Values estimated by a neural network for known or invented materials.

[ML-r2SCAN] glassy 71.3ZrO2·22.3HfO2·6.4Sc2O3 (remark: a learned potential made the glass): total dielectric constant (electronic + ionic) = 22.8
[ML-r2SCAN] glassy (B2O3)0.5(La2O3)0.5 (remark: a learned potential made the glass): total dielectric constant (electronic + ionic) = 15.2
[ML-r2SCAN] amorphous Ni74P16Si10 oxide (remark: a learned potential made the glass): total dielectric constant (electronic + ionic) = 9.1
[ML-r2SCAN] glassy (SiO2)0.919(Al2O3)0.081 (remark: a learned potential made the glass): total dielectric constant (electronic + ionic) = 4.12
[ML-r2SCAN] amorphous In68La20Co12 oxide (remark: a learned potential made the glass): total dielectric constant (electronic + ionic) = 17.9
[ML-r2SCAN] glassy Al0.74La0.19B0.07O0.614N0.59 (remark: a learned potential made the glass): total dielectric constant (electronic + ionic) = 13.1
[ML-r2SCAN] amorphous In57Zn26Sn13Hf4 oxide (remark: a learned potential made the glass): total dielectric constant (electronic + ionic) = 15.8
[ML-r2SCAN] amorphous Si45B40Al8Zr7 oxide (remark: a learned potential made the glass): total dielectric constant (electronic + ionic) = 4.44
[ML-r2SCAN] glassy Ta4As42Se41S13 (remark: a learned potential made the glass): total dielectric constant (electronic + ionic) = 11.4
[ML-r2SCAN] glassy 43.8MgO·37.9ZnO·18.3In2O3 (remark: a learned potential made the glass): total dielectric constant (electronic + ionic) = 12.8
[ML-r2SCAN] glassy Si47Te33Se20 (remark: a learned potential made the glass): total dielectric constant (electronic + ionic) = 9.6
[ML-r2SCAN] amorphous Ti73N27 oxide (remark: a learned potential made the glass): total dielectric constant (electronic + ionic) = 25.9
[ML-r2SCAN] glassy 62.6SiO2·25.7MgO·11.7Al2O3 (remark: a learned potential made the glass): total dielectric constant (electronic + ionic) = 5.94
[ML-r2SCAN] glassy Nb82H18 (ρ = 2.229 g/cm³) (remark: a learned potential made the glass): total dielectric constant (electronic + ionic) = 16.7
[ML-r2SCAN] glassy B0.72Si0.15Al0.13O0.615N0.64 (remark: a learned potential made the glass): total dielectric constant (electronic + ionic) = 5.25
[ML-r2SCAN] glassy Y14C32N9H45 (ρ = 2.228 g/cm³) (remark: a learned potential made the glass): total dielectric constant (electronic + ionic) = 10.6
[ML-r2SCAN] glassy 37.9TiO2·35.8MgO·21.1HfO2·5.3Sc2O3 (remark: a learned potential made the glass): total dielectric constant (electronic + ionic) = 19.5
[ML-r2SCAN] amorphous Si60Zr23B17 oxide (remark: a learned potential made the glass): total dielectric constant (electronic + ionic) = 6.03
[ML-r2SCAN] glassy Ga37Ge30Te21Se12 (remark: a learned potential made the glass): total dielectric constant (electronic + ionic) = 18.2
[ML-r2SCAN] glassy 52.7B2O3·47.3SiO2 (remark: a learned potential made the glass): total dielectric constant (electronic + ionic) = 3.64
[ML-r2SCAN] glassy 67.4TeO2·18.3GeO2·7.4Bi2O3·6.9La2O3 (remark: a learned potential made the glass): total dielectric constant (electronic + ionic) = 18.9
[ML-r2SCAN] glassy 79.1SnO2·7In2O3·8.6WO3·5.3SiO2 (remark: a learned potential made the glass): total dielectric constant (electronic + ionic) = 14.4
[ML-r2SCAN] glassy 46Bi2O3·42Nb2O5·12La2O3 (remark: a learned potential made the glass): total dielectric constant (electronic + ionic) = 27.0
[ML-r2SCAN] amorphous Si42Sr22Al18Zr18 oxynitride with 11% N (remark: a learned potential made the glass): total dielectric constant (electronic + ionic) = 9.9
[ML-r2SCAN] amorphous Zn62Ge33Y5 oxide (remark: a learned potential made the glass): total dielectric constant (electronic + ionic) = 11.6
[ML-r2SCAN] glassy Si0.42Hf0.33La0.25O0.75N0.75 (remark: a learned potential made the glass): total dielectric constant (electronic + ionic) = 17.5
[ML-r2SCAN] glassy Ge16Sb84 (remark: a learned potential made the glass): total dielectric constant (electronic + ionic) = 33.4
[ML-r2SCAN] glassy 37Ta2O5·24.7TiO2·24.7BaO·13.7HfO2 (remark: a learned potential made the glass): total dielectric constant (electronic + ionic) = 18.6
[ML-r2SCAN] glassy (Al2O3)0.709(La2O3)0.109(SiO2)0.182 (remark: a learned potential made the glass): total dielectric constant (electronic + ionic) = 10.1
[ML-r2SCAN] amorphous Ti73Sc27 oxynitride with 49% N (remark: a learned potential made the glass): total dielectric constant (electronic + ionic) = 33.3
[ML-r2SCAN] amorphous B40Zr22W19Al19 oxide (remark: a learned potential made the glass): total dielectric constant (electronic + ionic) = 8.6
[ML-r2SCAN] glassy Si19Sb10Te71 (remark: a learned potential made the glass): total dielectric constant (electronic + ionic) = 18.8